# Neural-network predictions for real and hypothetical materials (not first-principles results)

Calculations on intermetallic YZr2Pt2Bi3 (Amm2) with ML-DFT (r2SCAN) yield a shear modulus of 41.6 GPa.
Calculations on La3Y4Al4Ru2 (P63mc) with ML-DFT (r2SCAN) yield a shear modulus of 30.0 GPa.
With ML-r2SCAN+rVV10, we obtain for LiGeScO4 (R3) a shear modulus of 32.8 GPa.
Calculations on CoTcSi4 (I4/mcm) with ML-r2SCAN+rVV10 yield a shear modulus of 96 GPa.
With ML-DFT (r2SCAN), we obtain for intermetallic CaCoAu (C2/m) a shear modulus of 29.3 GPa.
Calculations on BrHfI2 (C2/m) with ML-r2SCAN+D4 yield a shear modulus of 9.1 GPa.
With ML-r2SCAN+rVV10, we obtain for scandium aluminum telluride (Sc3AlTe6) (Cmc21) a shear modulus of 22.0 GPa.
With ML-DFT (r2SCAN), we obtain for Zn5Cd15Hg4Au4 (Fd-3m) a shear modulus of 20.9 GPa.
Calculations on intermetallic Hf3MgAg16Ir2 (Cmm2) with ML-DFT (r2SCAN) yield a shear modulus of 40.1 GPa.
With ML-DFT (r2SCAN), we obtain for thulium palladium oxide (Tm3PdO) (Pnma) a shear modulus of 43.2 GPa.
With ML-DFT (r2SCAN), we obtain for Ga4SnAs3 (P-43m) a shear modulus of 26.2 GPa.
Calculations on intermetallic Co3Ir (Amm2) with ML-DFT (r2SCAN) yield a shear modulus of 97 GPa.